| crystal | space group | functional | result |
|---|---|---|---|
| Gd3Zn2 | No. 15 | ML-r²SCAN | maximum ρλ over the transport axes 43.3 ×10⁻¹⁶ Ω m² |
| Si12H10Br3N3Te2 | No. 2 | ML-r2SCAN + spin-orbit coupling | conduction band spin-splitting energy 0.0 meV |
| NaAl3As2Se2 | P-4m2 | ML-r2SCAN shifted to the HSE06 gap | limiting efficiency of a 0.5-micrometre-thick solar cell based on the direct absorption spectrum 6.6 % |
| Zr3Zn3Ge2Te6S7 | No. 2 | ML-r2SCAN+rVV10 and r2SCAN | electron polaron binding energy 21 meV |
| CdSn2O2BrF | Cm | ML-r2SCAN+rVV10 shifted to the HSE06 gap | birefringence at a wavelength of 589 nm 0.159 |
| BaSiAl2Se6 | No. 1 | ML-r²SCAN | maximum longitudinal piezoelectric voltage coefficient 144 mV m/N |
| Ca3Bi2Sb2Se6S3 | No. 160 | ML-r2SCAN and r2SCAN+rVV10 | wavenumber of the highest-lying longitudinal polar phonon 298 1/cm |
| Co5SiP2 | No. 1 | ML-r2SCAN+rVV10 | R(550 nm) 52.6 % |